Surrogate-model predictions

ML-estimated hybrid DFT (HSE06) predicts that the (Al_La–C_O) defect complex in hexagonal La2O3 (remark: shallow levels aren't counted) has a trap level E_t − E_v (0/-1) of 3.37 eV.
ML-predicted hybrid DFT (HSE06) gives the (N_Si–F_i) defect complex in 4H-SiC (P63mc) (remark: shallow levels aren't counted) a trap level E_t − E_v (-1/-2) of 2.87 eV.
surrogate hybrid DFT (HSE06) gives the (Co_i–Fe_i) defect complex in diamond cubic Si (remark: shallow levels aren't counted) a trap level E_t − E_v (+1/0) of 1.02 eV.
ML-estimated hybrid DFT (HSE06) predicts that the (La_Ga–F_i) defect complex in zincblende GaSb (remark: shallow levels aren't counted) has a trap level E_t − E_v (+1/-1) of 0.06 eV.
surrogate hybrid DFT (HSE06) gives the (La_Hf–V_Hf) defect complex in m-HfO2 (remark: shallow levels aren't counted) a trap level E_t − E_v (-1/-3) of 2.14 eV.
ML-estimated hybrid DFT (HSE06) predicts that the (In_Be–Re_Be) defect complex in alpha-BeO (remark: shallow levels aren't counted) has a trap level E_t − E_v (+4/+3) of 1.27 eV.
surrogate hybrid DFT (HSE06) predicts that the (V_Ga–Cr_i) defect complex in cubic GaAs (remark: shallow levels aren't counted) has a trap level E_t − E_v (-1/-2) of 1.11 eV.
estimated hybrid DFT (HSE06) predicts that the (F_O–Zn_Mg) defect complex in periclase (MgO) (remark: shallow levels aren't counted) has a trap level E_t − E_v (+1/0) of 5.57 eV.
estimated hybrid DFT (HSE06) gives the (As_O–Si_Al) defect complex in sapphire (Al2O3) (remark: shallow levels aren't counted) a trap level E_t − E_v (+2/+1) of 2.13 eV.
ML-estimated hybrid DFT (HSE06) gives the (Hf_Ti–Cu_i) defect complex in anatase (TiO2) (remark: shallow levels aren't counted) a trap level E_t − E_v (+2/+1) of 2.05 eV.
ML-estimated hybrid DFT (HSE06) predicts that Sn on Al's site next to Ti on Al's site in wurtzite AlN (P63mc) (remark: shallow levels aren't counted) has a trap level E_t − E_v (+2/+1) of 2.94 eV.
ML-predicted hybrid DFT (HSE06) predicts that B on Si's site next to Zn on Si's site in β-Si3N4 (P63/m) (remark: shallow levels aren't counted) has a trap level E_t − E_v (-2/-3) of 2.5 eV.
ML-predicted hybrid DFT (HSE06) predicts that the (Ge_La–Mo_Al) defect complex in rhombohedral LaAlO3 (remark: shallow levels aren't counted) has a trap level E_t − E_v (+2/0) of 3.32 eV.
ML-predicted hybrid DFT (HSE06) predicts that the (Be_i–Fe_i) defect complex in molybdenite (MoS2) (P63/mmc) (remark: shallow levels aren't counted) has a trap level E_t − E_v (+2/+1) of 0.74 eV.
ML-hybrid DFT (HSE06) gives S on C's site next to interstitial Co in C (Fd-3m) (remark: shallow levels aren't counted) a trap level E_t − E_v (+2/+1) of 1.52 eV.
estimated hybrid DFT (HSE06) gives C on O's site next to interstitial Mn in monoclinic ZrO2 (P21/c) (remark: shallow levels aren't counted) a trap level E_t − E_v (0/-1) of 3.29 eV.
ML-estimated hybrid DFT (HSE06) gives La on Zr's site next to Na on Hf's site in HfZrO4 (Pc) (an ordered alloy) (remark: shallow levels aren't counted) a trap level E_t − E_v (+1/0) of 0.61 eV.
ML-predicted hybrid DFT (HSE06) gives the (Te_As–H_i) defect complex in cubic BAs (remark: shallow levels aren't counted) a trap level E_t − E_v (+1/0) of 0.16 eV.
ML-estimated hybrid DFT (HSE06) predicts that the (As_Te–Ca_Cd) defect complex in sphalerite-type CdTe (remark: shallow levels aren't counted) has a trap level E_t − E_v (+1/-1) of 0.27 eV.
surrogate hybrid DFT (HSE06) gives the (Zr_In–H_i) defect complex in CuAu-I ordered InGaAs2 (ordered alloy structure) (remark: shallow levels aren't counted) a trap level E_t − E_v (+2/0) of 0.47 eV.
estimated hybrid DFT (HSE06) predicts that Ga on Si's site next to Te on O's site in α-quartz SiO2 (P3221) (remark: shallow levels aren't counted) has a trap level E_t − E_v (+3/+1) of 1.01 eV.
ML-estimated hybrid DFT (HSE06) predicts that the (Cd_In–Si_P) defect complex in cubic InP (F-43m) (remark: shallow levels aren't counted) has a trap level E_t − E_v (0/-1) of 0.18 eV.
estimated hybrid DFT (HSE06) predicts that interstitial F next to interstitial Mn in CaF2 (Fm-3m) (remark: shallow levels aren't counted) has a trap level E_t − E_v (+2/+1) of 3.08 eV.
ML-predicted hybrid DFT (HSE06) predicts that the (F_i–Li_i) defect complex in wurtzite GaN (remark: shallow levels aren't counted) has a trap level E_t − E_v (+2/0) of 0.28 eV.
ML-estimated hybrid DFT (HSE06) predicts that the (Be_Ge–Lu_Ge) defect complex in tetragonal GeO2 (remark: shallow levels aren't counted) has a trap level E_t − E_v (-1/-2) of 1.72 eV.
ML-hybrid DFT (HSE06) predicts that the (Mg_Ga–O_P) defect complex in cubic GaP (remark: shallow levels aren't counted) has a trap level E_t − E_v (0/-1) of 1.83 eV.
surrogate hybrid DFT (HSE06) gives Sc on Si's site next to a vacancy of Hf in HfSiO4 (I41/amd) (remark: shallow levels aren't counted) a trap level E_t − E_v (0/-1) of 1.48 eV.
ML-predicted hybrid DFT (HSE06) predicts that the (S_Ge–Li_i) defect complex in diamond-cubic Ge (remark: shallow levels aren't counted) has a trap level E_t − E_v (+1/-1) of 0.73 eV.
ML-predicted hybrid DFT (HSE06) predicts that Be on In's site next to Na on Zn's site in InGaZnO4 (P2/m) (an ordered alloy) (remark: shallow levels aren't counted) has a trap level E_t − E_v (+1/0) of 0.4 eV.